crystal	symmetry	system	functional	remark	result
ZnMnSi2O6	C2/c	(010) surface	ML-r2SCAN	-	surface formation energy 0.9 J/m²
rhombohedral Ba4Nb2TeO12	R3m	T/K = 300	ML-r2SCAN	-	lattice thermal conductivity κl in the absence of isotopic disorder 2.5 W/(m K)
trigonal W12Po2Se11Te11	P31m	-	ML-r2SCAN	-	r2SCAN electronic dielectric constant 13
InBSe3	P61	(11-20) surface	ML-r²SCAN+rVV10	-	VBM depth below vacuum 5.8 eV
tetragonal Na7Lu2Sc7O17	P4_2/m	-	ML-HSE06	-	ΔHf -3.0 eV/atom
amorphous C43B40O17 at 2.699 g/cm³	-	-	ML-r²SCAN+rVV10	a learned potential made the glass	E_form -0.2 eV/atom
orthorhombic La3InSe6	Cmc2_1	-	ML-r²SCAN+rVV10	-	ΔHf -1.9 eV/atom
Mg7Cd3Se2S8	P3m1	(11-20) surface	ML-r2SCAN	-	VBM depth below vacuum 5.8 eV
tetragonal HfNi2Si2 (101) surface	I4/mmm	-	ML-r2SCAN	-	surface formation energy 2.3 J/m²
tetragonal Ba2CuInO3S	P4/nmm	-	ML-r2SCAN	-	mh 1.0 m_0
As-Te-Si-Se-Ga glass (30 at.% Te, 17 at.% Si, 12 at.% Se and 9 at.% Ga, balance As)	-	-	an ML model of a learned potential	-	mass density ρm 4.5 g/cc
RaSr2Sb2	P-3m1	neutral Ra vacancy, Ra-rich	ML-r²SCAN+rVV10	-	E_form 4.6 eV
Sn	I41/amd	dilute Cu solute	ML-r2SCAN	-	enthalpy of solution from the pure element 0.7 eV
hexagonal Sc3NiAl3Ge2	P-62m	-	ML-r2SCAN	-	incompressibility 109 GPa
monoclinic Li2FeF5	C2/c	-	ML-r²SCAN+U	-	me* 46 m_0
rhombohedral MgSeO3·6H2O	R3	Se_H	ML-HSE06	further charges may be stable	acceptor level (0/1-) above Ev 3.4 eV
orthorhombic Ba6AgSi2 (112) surface	Immm	-	ML-RPBE	-	Ead of H using RPBE -0.6 eV
trigonal Mg6In3Zn	P-3m1	-	ML-r2SCAN	-	plasma energy 7.1 eV
rhombohedral Fe6AlGe (01-18) surface	R3m	-	ML-r2SCAN	-	surface formation energy 2.0 J/m²
Se-S-As glass (6 at.% S and 5 at.% As, balance Se)	-	-	ML-r²SCAN+rVV10	a learned potential made the glass	E 11 GPa
hexagonal BaPd2Al9 (21-30) surface	P6/mmm	-	ML-r2SCAN	-	surface formation energy 1.0 J/m²
indium phosphide covered by amorphous La0.7Ta0.3O1.8	-	-	ML-r²SCAN with hybrid band edges	a learned potential made the glass; this method failed a lab check	conduction-edge offset (barrier for electrons) 2.6 eV
InGaS2	I4/mcm	-	ML-r2SCAN	-	incompressibility 37 GPa
non-crystalline Co-Pd-W (23 at.% Pd and 7 at.% W, balance Co)	-	-	ML-r2SCAN	a learned potential made the glass	material density 10.5 g/cc
rhombohedral Cu4Mg3WO8	R-3m	-	ML-HSE06	-	predicted energy gap 1.7 eV
orthorhombic InAlN2	Pmc2_1	As_In	ML-DD-RSH-CAM	further charges may be stable	acceptor level (0/1-) above Ev 3.3 eV
tetragonal Se2LaMg2Bi4	P4/mmm	-	ML-r²SCAN+rVV10	-	incompressibility 49 GPa
trigonal Ba2Ra3Y5Sb10O25	P3m1	Sb and Y on each other's sites, charge: 0	ML-r²SCAN+U	-	ΔE for site exchange of a nearby atom pair 1.8 eV
Ba2Ru2At	C2/c	-	ML-r²SCAN+rVV10	-	plasma energy 1.6 eV
Fm-3m Pt(100) on P42/mnm GeO2(100)	-	-	ML-r²SCAN+rVV10 with HSE06 band edges	this method failed a lab check	barrier height ΦBn 0.3 eV
holmium(10-11) (P6_3/mmc)/zinc sulfide (110) (F-43m)	-	-	ML-r²SCAN+rVV10 with HSE06 band edges	this method failed a lab check; 4f levels left out	barrier height ΦBn 1.0 eV
orthorhombic LaCu3Rh2 (001) surface	Pnma	-	an ML model of the study of adsorption in HSE06 (starting from r²SCAN's structures)	-	ΔE_O* (HSE06) -0.5 eV